Estimates for ideal, clean interfaces

formula; functional; remark; ideal work of separation [J m-2]
cubic Cu (100) on a cubic Ge (110) substrate; ML-r²SCAN+rVV10; this method failed a lab check: work of separation; 2.4
R-3m RbLuS2(0001) on P2/c ZnWO4(110); ML-r²SCAN+rVV10; -; 0.6
hexagonal TaS2 (0001) on a cubic BeS (111)B substrate; ML-r²SCAN+rVV10; this method failed a lab check: work of separation; 0.7
tetragonal CuAu (110) on a cubic ErMg (111) substrate; ML-r²SCAN+rVV10; -; 3
Pt3Sn (111) coating on Sr2TiO4 (001) (K2NiF4 type); ML-r²SCAN+rVV10; this method failed a lab check: a work of adhesion's change between two substrates; 1
Fm-3m MgS(100) on Fm-3m KBr(110); ML-r²SCAN+rVV10; -; 0.3
cubic VRh3 (100) on a tetragonal Zr3Te (100) substrate; ML-r²SCAN+rVV10; -; 3.7
hexagonal Sc5Ge3 (0001) on a trigonal La2O2Se (0001) substrate; ML-r²SCAN+rVV10; this method failed a lab check: work of separation; 1.5